Surrogate-model predictions for real and hypothetical materials:

crystal & symmetry & method & bulk modulus [GPa] \\
\hline
Al$_{3}$GaNi$_{4}$Sr$_{2}$ & P4/nmm & ML-r2SCAN & 72 \\